Output of a DFT surrogate for known or invented materials (not first-principles results):

[ML-r²SCAN] orthorhombic La2TaRh2 (Immm): S-wave velocity V_S = 1.46 km/s
[ML-r2SCAN+rVV10] monoclinic Mg2GeO6 (C2/m): S-wave velocity V_S = 4.22 km/s
[ML-r²SCAN] tetragonal SrLa5Zn4 (P4/mmm): S-wave velocity V_S = 1.85 km/s
[ML-r²SCAN] SrRuPdAs2 (P4/nmm): S-wave velocity V_S = 2.25 km/s
[ML-r²SCAN] monoclinic La5Si2BO13 (Pm): S-wave velocity V_S = 3.15 km/s
[ML-r²SCAN] orthorhombic SrAg5In7 (Imm2): S-wave velocity V_S = 1.75 km/s
[ML-r2SCAN+rVV10] rhombohedral K4BeAs2 (R-3m): S-wave velocity V_S = 1.91 km/s
[ML-r²SCAN] monoclinic Sr3Co2 (C2/m): S-wave velocity V_S = 1.69 km/s